Estimates only: a machine-learned model predicted what each named method would give, and no value below is a calculation or measurement. Some random noise has been added.

The dopant segregation energy (positive if the dopant prefers the semiconductor interior to every interface site) that ML-estimated r2SCAN meta-GGA assigns to a substitutional B atom at the junction of Mo3Ge and Si(001) (remark: an idealized interface) is -0.6 eV.
Method: ML-estimated r2SCAN meta-GGA; property: interfacial segregation energy (energy at the preferred interface site, taking the semiconductor interior as zero); structure: the Be_Si substitutional defect located at the Si(001)/NbIr boundary (remark: an idealized interface); value: -2.6 eV.
For the segregation energy (best interface site versus semiconductor bulk, negative values favour pile-up) of an interstitial Mn atom at the buried interface of PtGe-covered Si(001) (remark: an idealized interface), ML-estimated r2SCAN meta-GGA yields -0.9 eV.
The ML-estimated r2SCAN meta-GGA result for the bulk-to-interface transfer energy (dopant energy at the best interface site minus that in the semiconductor) of Ag at an interstitial site at the Si(001) face beneath a layer of Gd (remark: an idealized interface) is -2.2 eV.
Density functional theory with ML-estimated r2SCAN meta-GGA puts the interfacial segregation energy (energy at the preferred interface site, taking the semiconductor interior as zero) for one Mg atom in place of a host Si atom in the interfacial region of ZrMo2/Si(110) (remark: an idealized interface) at about -3.2 eV.
Note on B on the Ge sublattice at the interface of Ge(001) with an overlayer of NiGa (remark: an idealized interface): dopant segregation energy (best interface site relative to the semiconductor interior, negative if the interface is preferred) with ML-estimated r2SCAN meta-GGA is about -0.91 eV.
For one vanadium atom in an interstitial position at the buried interface of Al (fcc)-covered Ge(111) (remark: an idealized interface), the best-site segregation energy at the ML-estimated r2SCAN meta-GGA level of theory is -2.4 eV.
